Surrogate-model predictions

Formula & Functional & Remark & Work of separation [J/m²] \\
\hline
scheelite-type ZrGeO$_4$(001) covered by α-MoB(001) & estimated r2SCAN+rVV10 & this method failed a lab check: work of separation & 1.2 \\
tetragonal Ta$_2$Si(112) covered by β-Ta$_2$N(0001) & estimated r2SCAN+rVV10 & - & 5.3 \\
RuAl(110)/Si$_3$N$_4$(0001) (β-silicon nitride type) interface & estimated r2SCAN+rVV10 & this method failed its lab check & 2.5 \\
face-centered cubic Ag(100) covered by MoSi2-type TaNi$_2$(112) & estimated r2SCAN+rVV10 & - & 2.6 \\
monoclinic NbSb$_2$(001) covered by orthorhombic PtSi(011) & estimated r2SCAN+rVV10 & - & 2.7 \\
cubic Li$_2$Te(110) covered by cubic Cs$_2$GeF$_6$(110) & estimated r2SCAN+rVV10 & - & 0.4 \\
I4/mcm Fe2B(101) on Pm-3m NbO(100) & estimated r2SCAN+rVV10 & - & 4.2 \\
orthorhombic Ca$_2$SnO$_4$(010) covered by orthorhombic Zr$_3$AlN(010) & estimated r2SCAN+rVV10 & this method failed a lab check: work of separation & 4.5 \\
cubic LaAlO$_3$(110) covered by L12 NbRh$_3$(110) & estimated r2SCAN+rVV10 & this method failed a lab check: work of separation & 2.4 \\
hexagonal Hf$_5$Ge$_3$(10$\bar{1}$0) covered by cubic Mo$_3$Si(110) & estimated r2SCAN+rVV10 & - & 4.7 \\
Fm-3m LaBi(100) on I-42d CuGaSe2(110) & estimated r2SCAN+rVV10 & this method failed a lab check: work of separation & 0.7 \\
α-Pt$_2$Si(112) covered by monoclinic TaSe$_3$(001) & estimated r2SCAN+rVV10 & - & 1 \\
cubic TiRu(111) covered by B2 TiRe(100) & estimated r2SCAN+rVV10 & - & 5.3 \\
fcc Au(100) covered by tetragonal VNi$_3$(112) & estimated r2SCAN+rVV10 & - & 3.5 \\
Cu(111) on Re-ended ReB2(0001) (rhenium diboride structure) & estimated r2SCAN+rVV10 & this method has passed no lab check, and failed one on pairs that react & 4.1 \\
hexagonal Pm(0001) covered by cubic Ca(111) & estimated r2SCAN+rVV10 & - & 1.3 \\
tetragonal RbAgO(110) covered by tetragonal TaO$_2$(110) & estimated r2SCAN+rVV10 & this method failed a lab check: work of separation & 0.7 \\
cubic TbNiSb(110) covered by palmierite-type Ba$_3$V$_2$O$_8$(01$\bar{1}$2) & estimated r2SCAN+rVV10 & - & 0.9 \\
Ti(0001)/BN(0001) (layered boron nitride type) interface & estimated r2SCAN+rVV10 & this method failed its lab check & 0.8 \\
Fm-3m AcH2(111) on Fm-3m La(100) & estimated r2SCAN+rVV10 & - & 1.5 \\
trigonal MgAl$_2$C$_2$(10$\bar{1}$1) covered by cubic LuPd(100) & estimated r2SCAN+rVV10 & this method failed a lab check: work of separation & 2.4 \\
Cmce CoGe2(201) on Im-3m W(110) & estimated r2SCAN+rVV10 & - & 4.1 \\
Immm Rb2PtS2(011) on P63mc CdSe(10-10) & estimated r2SCAN+rVV10 & - & 0.4 \\
cubic RbI(110) covered by cubic Cs$_2$PbCl$_6$(110) & estimated r2SCAN+rVV10 & - & 0.3 \\
cubic ScPd$_3$(110) covered by Pu2C3-type Y$_2$C$_3$(110) & estimated r2SCAN+rVV10 & - & 3.4 \\
marcasite-type OsSb$_2$(110) covered by tetragonal CuMnAs(100) & estimated r2SCAN+rVV10 & this method failed a lab check: work of separation & 1.4 \\
hexagonal Ti$_2$GaC(10$\bar{1}$0) covered by orthorhombic V$_6$Si$_5$(011) & estimated r2SCAN+rVV10 & - & 2.6 \\
P-3m1 Ti2O(0001) on Cmcm TlI(001) & estimated r2SCAN+rVV10 & this method failed a lab check: work of separation & 1.5 \\
Ir(111)/Ta-terminated TaN(10$\bar{1}$2) (tungsten carbide type) interface & estimated r2SCAN+rVV10 & this method has passed no lab check, and failed one on pairs that react & 5.5 \\
Fm-3m VH2(111) on P63mc BeO(0001)B & estimated r2SCAN+rVV10 & this method failed a lab check: work of separation & 0.8 \\
Ru(0001)/fluorite-structured PbF$_2$(111) interface & estimated r2SCAN+rVV10 & this method failed a lab check: a work of adhesion's change between two substrates & 1 \\
cubic LaZn(110) covered by orthorhombic Cu$_2$SnTe$_3$(010) & estimated r2SCAN+rVV10 & - & 1.5 \\